Crystal & Symmetry & System & Theory & Remark & Result \\
\hline
hexagonal ScPdIn & P-62m & - & ML-r2SCAN meta-GGA & - & phonon-limited resistivity at 300 K 60 μΩ cm \\
monoclinic MnIrTe$_{4}$ & P2/m & iridium interstitial migration, path: the easiest & ML-r²SCAN on a learned potential's paths & - & migration barrier 0.93 eV \\
SrAl2Si2 & P-3m1 & (01-11) surface & ML-r²SCAN+rVV10 & - & work function 3.50 eV \\
CsHfAs2 & R-3m & - & ML-r2SCAN meta-GGA & - & bulk modulus 49.3 GPa \\
NdTe(100) on RbTbS$_{2}$(10-14) & - & - & ML-r²SCAN+rVV10 & this method failed a lab check & work of separation 0.58 J/m² \\
tantalum silicon zirconium oxide glass (Si/(Ta+Si+Zr) = 0.08, Zr/(Ta+Si+Zr) = 0.07) & - & - & ML-r²SCAN+rVV10 & a learned potential made the glass & density 6.96 g/cm³ \\
triclinic ordered Rb$_{0.75}$K$_{0.25}$BF$_{4}$ & P-1 & - & ML-r2SCAN meta-GGA & - & shear modulus 7.6 GPa \\
Fe4AlSn & F-43m & - & ML-r2SCAN meta-GGA & - & plasma frequency 4.55 eV \\